Surrogate-model predictions

Task: estimate the ML-estimated DFT-r2SCAN result for migration of the Ga_N–v_N pair in TiN.
Answer: migration barrier 3.6 eV

Q: What does surrogate DFT-r2SCAN give for interstitial N (N_i) diffusion in α-quartz GeO2 (charge state -3)?
A: The migration barrier is 1.64 eV.

Task: estimate the ML-predicted DFT-HSE06 result for the Be_C-Be_C associate in diamond (C) (remark: shallow levels aren't counted).
Answer: triple acceptor level (3-/2-) above Ev 4.95 eV

Task: estimate the surrogate DFT-HSE06 result for Re on Si's site next to Sn on Si's site in HfSiO4 (space group I41/amd).
Answer: complex binding energy (Re_Si[2+] + Sn_Si[0] -> (Re_Si-Sn_Si)[2+], positive = bound) 0.03 eV

Task: estimate the estimated DFT-HSE06 result for the Zr_Si-P_N associate in beta-Si3N4.
Answer: complex binding energy (P_N[0] + Zr_Si[0] -> (P_N-Zr_Si)[0], positive = bound) -0.17 eV

Q: What does ML-DFT-r2SCAN give for migration of the Sr_Ga–v_Ga pair in GaN (charge state -4)?
A: The migration barrier is 2.56 eV.

Q: What does ML-estimated DFT-HSE06 give for Al on Zr's site next to I on O's site in ZrSiO4 (space group I41/amd)?
A: The complex binding energy (Al_Zr[+] + I_O[3+] -> (Al_Zr-I_O)[4+], positive = bound) is 2.11 eV.

Task: estimate the surrogate DFT-HSE06 result for the Y_Mg-N_O associate in MgO (remark: shallow levels aren't counted).
Answer: double donor level (+/2+) above Ev 0.5 eV

Q: What does ML-estimated DFT-HSE06 give for the Mg_W-Ga_W associate in 2H-WSe2 (remark: shallow levels aren't counted)?
A: The acceptor level (-/0) above Ev is 0.35 eV.

Q: What does estimated DFT-HSE06 give for Ta on Zn's site next to Ti on In's site in InGaZnO4 (space group P2/m) (an ordered alloy) (remark: shallow levels aren't counted)?
A: The triple donor level (2+/3+) above Ev is 2.46 eV.

Task: estimate the ML-predicted DFT-HSE06 result for interstitial As (As_i) diffusion in orthorhombic YF3 (charge state -1).
Answer: migration barrier 0.62 eV

Q: What does ML-estimated DFT-r2SCAN give for Co migration by the vacancy mechanism in Si (space group Fd-3m) (diamond-cubic, on Si's site, paired with a vacancy of Si, charge 0)?
A: The migration barrier is 1.19 eV.

Task: estimate the ML-estimated DFT-HSE06 result for a vacancy of Hf next to interstitial O in monoclinic HfO2 (space group P21/c) (remark: shallow levels aren't counted).
Answer: donor level (0/+) below Ec 4.63 eV

Task: estimate the ML-DFT-HSE06 result for the Cr_i-Na_Zr associate in ordered Hf0.5Zr0.5O2 (space group Pc, No. 7) (an ordered alloy).
Answer: complex binding energy (neutral defects, positive = bound) 7.32 eV

Q: What does estimated DFT-HSE06 give for the v_B-Li_B associate in c-BAs?
A: The complex binding energy (Li_B[-] + v_B[-] -> (Li_B-v_B)[2-], positive = bound) is 0.9 eV.

Task: estimate the ML-predicted DFT-HSE06 result for the v_Ge-Ni_Si associate in zinc-blende Si0.5Ge0.5 (an ordered alloy).
Answer: complex binding energy (EF at midgap, positive = bound) 2.13 eV

Q: What does estimated DFT-HSE06 give for the v_As-Na_Ga associate in GaAs (remark: shallow levels aren't counted)?
A: The transition level (-/+) above Ev is 0.47 eV.

Q: What does ML-estimated DFT-HSE06 give for the N_B-Ba_B associate in zinc-blende BN (remark: shallow levels aren't counted)?
A: The donor level (0/+) below Ec is 3.33 eV.

Q: What does estimated DFT-HSE06 give for the Cu_i-Ca_Zr associate in monoclinic ZrO2 (space group P21/c, No. 14)?
A: The complex binding energy (Ca_Zr[2-] + Cu_i[-] -> (Ca_Zr-Cu_i)[3-], positive = bound) is 0.09 eV.

Q: What does ML-DFT-HSE06 give for the F_i-v_P associate in GaP?
A: The complex binding energy (v_P[+] + F_i[-] -> (v_P-F_i)[0], positive = bound) is 1.81 eV.

Task: estimate the ML-estimated DFT-HSE06 result for the Ge_Al-As_O associate in alpha-Al2O3 (remark: shallow levels aren't counted).
Answer: double donor level (+/2+) above Ev 2.03 eV

Task: estimate the surrogate DFT-HSE06 result for the Ti_Ge-Al_Ge associate in Ge.
Answer: complex binding energy (Al_Ge[-] + Ti_Ge[0] -> (Al_Ge-Ti_Ge)[-], positive = bound) -0.1 eV

Q: What does ML-estimated DFT-HSE06 give for the K_La-Ge_La associate in hexagonal La2O3?
A: The complex binding energy (neutral defects, positive = bound) is 3.55 eV.

Q: What does surrogate DFT-HSE06 give for the S_O-Ba_Si associate in alpha-quartz SiO2 (remark: shallow levels aren't counted)?
A: The donor level (0/+) above Ev is 2.76 eV.

Task: estimate the estimated DFT-HSE06 result for the v_O-Zn_Si associate in Si2N2O (space group Cmc21, No. 36) (remark: shallow levels aren't counted).
Answer: donor level (0/+) above Ev 0.67 eV

Q: What does ML-predicted DFT-r2SCAN give for migration of the Cr_Si–v_Si pair in 3C-SiC (charge state +1)?
A: The migration barrier is 5.1 eV.

Task: estimate the ML-predicted DFT-HSE06 result for interstitial Si (Si_i) diffusion in rutile SnO2 (charge state +2).
Answer: migration barrier 0.99 eV

Q: What does ML-estimated DFT-HSE06 give for the In_Al-Cd_Al associate in AlN?
A: The complex binding energy (EF at the CBM, positive = bound) is -0.06 eV.

Q: What does estimated DFT-HSE06 give for the Ni_i-Te_F associate in α-CaF2 (remark: shallow levels aren't counted)?
A: The transition level (5+/6+) above Ev is 0.6 eV.

Task: estimate the ML-predicted DFT-HSE06 result for interstitial vanadium diffusion in wurtzite BeO (charge state +5).
Answer: migration barrier 2.83 eV

Task: estimate the ML-estimated DFT-HSE06 result for the Zn_i-C_i associate in ZnO (remark: shallow levels aren't counted).
Answer: transition level (3+/4+) above Ev 0.13 eV

Q: What does estimated DFT-HSE06 give for a complex of vanadium in an interstitial position and a missing W atom in 2H-WS2 (space group P63/mmc, No. 194)?
A: The complex binding energy (EF at the CBM, positive = bound) is 3.23 eV.